Predictions of a model fitted to DFT for known or invented materials

We ran ML-r²SCAN+rVV10 on amorphous indium-phosphorus-tellurium (38 at.% In, 11 at.% P and 51 at.% Te) (remark: a learned potential made the glass) and found that its density is 5.59 g/cm^3. We ran ML-DFT-r2SCAN on Nb6Ni3Sb2 in P-6m2 and found that its bulk resistivity at room temperature is 117 μΩ-cm. When monolayer ZrS3 on Pd(100) is calculated with ML-r²SCAN+rVV10 with HSE06 band edges (remark: this method failed a lab check), the n-type Schottky barrier is 0.46 eV. We ran ML-DFT-r2SCAN on TiNi3/GaN(000-1) and found that its interfacial energy is 1.76 J m-2. When the (0001) surface of CaAl5 in P6/mmm is calculated with ML-DFT-PBEsol, the surface energy is 0.96 J m-2. When the (0001) surface of PdFe in R-3m is calculated with ML-DFT-r2SCAN, the r2SCAN E_ad(NH3) is -0.60 eV. When Na3In3SnS8 in R-3m is calculated with ML-DFT-r2SCAN, the m_e* is 0.48 m_0. We ran ML-r²SCAN+rVV10 with HSE06 band edges on Pm-3m Ni3Si(110) on P-62m SrP(10-10) (remark: this method failed a lab check) and found that its n-type Schottky barrier is 0.46 eV. We ran ML-HSE06+SOC on the junction between InGaAs (In content 31.25%) and In0.8125Ga0.1875As0.6875P0.3125, strained to GaAs0.4375Sb0.5625 (001) (remark: this method failed a lab check) and found that its conduction-band edge of In0.8125Ga0.1875As0.6875P0.3125 above that of In0.3125Ga0.6875As is 0.00 eV. We ran ML-r²SCAN with hybrid band edges on amorphous Ta0.6Ge0.4O2.3 on top of GaN (remark: a learned potential made the glass; this method failed a lab check) and found that its conduction band offset (Ta0.6Ge0.4O2.3 relative to GaN) is 1.52 eV. When amorphous Zn44Ga36Al13Fe7 oxide is calculated with ML-r²SCAN+rVV10 (remark: a learned potential made the glass), the formation energy is -2.01 eV per atom. We ran ML-DFT-r2SCAN on FePt4Al in P3m1 and found that its formation enthalpy is -0.52 eV per atom. We ran ML-r²SCAN with HSE06 band edges on Mo3Ga/Ga2AsP(001) (remark: this method failed a lab check) and found that its n-type Schottky barrier is 1.04 eV. We ran ML-DFT-r2SCAN on Pd alloyed with Re (T = 800 K) and found that its free energy change per solute atom on segregation from the bulk to grain boundaries is -0.16 eV. When Y2NiO3 in Imm2 is calculated with ML-DFT-r2SCAN, the bulk resistivity at room temperature is 40.9 μΩ-cm. When Fd-3m LuRh2(100) on Pmn21 Cu2CdSiS4(110) is calculated with ML-r²SCAN+rVV10 with HSE06 band edges (remark: this method failed a lab check), the n-type Schottky barrier is 1.05 eV. When RbTl2NpO5 in Immm is calculated with ML-DFT-HSE06, the estimated energy gap is 2.20 eV. We ran ML-DFT-HSE06 on Eu6PbI10 in P-1 and found that its estimated energy gap is 2.20 eV. We ran ML-r²SCAN+rVV10 on Pt(111) in contact with cubic perovskite-type SrVO3(110) (remark: this method failed a lab check) and found that its ideal work of separation is 1.21 J m-2. We ran ML-DFT-r2SCAN on Tl2AuPO4 in C2/m and found that its low-frequency dielectric constant is 15.2. We ran ML-r²SCAN+rVV10 on NbSn2Bi in P4/nmm and found that its bulk modulus B is 78 GPa. When amorphous Si25.5Ta9.4O46.2N18.9 is calculated with ML-DFT-HSE06 (remark: a learned potential made the glass), the estimated band gap including tail states is 3.37 eV. We ran ML-r²SCAN+rVV10 on CuAu(101) in contact with rock salt-type NaF(110) (remark: this method failed a lab check) and found that its ideal work of separation is 0.55 J m-2. We ran ML-DFT-r2SCAN on MgNaSb in F-43m and found that its estimated energy gap is 1.57 eV. We ran ML-r²SCAN, quasi-harmonic to first order on FrNb(PO4)2 in C2/m and found that its direction-averaged linear expansion coefficient α_L(300 K) computed with the r2SCAN functional is 12.1 ppm/°C. When the junction between InAs and In0.8125Ga0.1875P0.75Sb0.25, strained to ZnTe (001) is calculated with ML-HSE06+SOC (remark: this method failed a lab check), the valence-band edge of InAs above that of In0.8125Ga0.1875P0.75Sb0.25 is -0.08 eV. We ran ML-RPBE on the (100) surface of CoIn3 in P42/mnm and found that its DFT (RPBE) adsorption energy for N* is 0.47 eV. We ran ML-r²SCAN+rVV10 with HSE06 band edges on cubic Sc3InN(100) on monoclinic Y2SiO5(20-1) (remark: this method failed a lab check) and found that its n-type Schottky barrier is 1.34 eV. We ran ML-r²SCAN+rVV10 on YNi2Au3Sb4 in I-4m2 and found that its formation enthalpy is -0.28 eV per atom. We ran ML-r²SCAN+rVV10 on amorphous B-Ca-O (cation ratio B:Ca = 53:47) (remark: a learned potential made the glass) and found that its density is 2.71 g/cm^3. When the (103) surface of WGe2 in I4/mmm is calculated with ML-RPBE, the ΔE_CO* (RPBE) is -1.52 eV. We ran ML-r²SCAN+rVV10 on P6/mmm TiB2(10-11) on R-3m Sb2Te2Se(0001) (remark: this method failed a lab check) and found that its ideal work of separation is 0.74 J m-2.